Approximate values: calculated results with some random noise added.

The acceptor ionization energy (0/−1) that approximate r2SCAN meta-GGA assigns to Li_Ga-Mg_Ga in wurtzite GaN (remark: the host may rearrange around Li_Ga–Mg_Ga(0)) is about 0.06 eV.
For a system consisting of V_O-V_Y in cubic O3Y2 (Ia-3, no. 206), the approximate r2SCAN meta-GGA lowest obtained energy ΔE_min at 4.5 Å defect spacing and charge -1, measured from the closest-pair configuration is 1.50 eV.
In this work, the metastable (−1/−2) thermodynamic transition level above the valence band edge for Na on Ca's site next to interstitial H in CaF2 (Fm-3m) at the approximate r2SCAN meta-GGA level is 4.86 eV.
As for the Al0.5Ga0.5As0.75P0.25–aluminum arsenide heterointerface on GaAs(110), the conduction band lineup (second layer measured from the first layer) with approximate HSE06 with spin–orbit coupling comes out at about -0.5 eV.
Using approximate PBE0, we find that the binding energy ((N_O-Y_Hf) (q = -2) from N_O (q = -1) + Y_Hf (q = -1), energy cost of separating the pair) for N_O-Y_Hf in HfO2 (Pca21, no. 29) is -0.49 eV.
Within the approximate r2SCAN meta-GGA approximation, the 3D migration barrier for In diffusing interstitially in zinc-blende AlAs (singly positive) takes the value 0.6 eV.
Note on C on O's site next to Sc on Hf's site in HfZrO4 (Pc, an ordered alloy): metastable (+1/0) thermodynamic transition level above the valence band edge with approximate HSE06 hybrid DFT is about 3.5 eV.
In the approximate HSE06 hybrid DFT description of As on Ga's site next to C on As's site in zinc-blende GaAs (F-43m), the binding energy (neutral pair from neutral constituents, energy cost of separating the pair) is 0.79 eV.
The approximate r2SCAN meta-GGA functional places the E_a for diffusion for migration of the In_Co–V_Co pair in hcp Co at 2.28 eV.
The migration barrier E_m in the [0 0 1] direction for Co diffusing interstitially in rutile O2Sn (triply positive) (remark: At the highest saddle the closed shell isn't the lowest electronic state; If the spin changes on the way, to 2 unpaired electrons, the barrier in r2SCAN could be as low as 1.11 eV; If the spin changes on the way, to 2 unpaired electrons, the barrier in HSE06 could be as low as 0.92 eV; If the spin changes on the way, to 4 unpaired electrons, the barrier in r2SCAN in the smaller cell could be as low as 1.18 eV), according to approximate HSE06 hybrid DFT, is 2.25 eV.
The approximate r2SCAN meta-GGA functional places the E_m (3D, upper bound) for migration of the P_N–V_N pair in hexagonal BN (singly positive) at 6.68 eV.
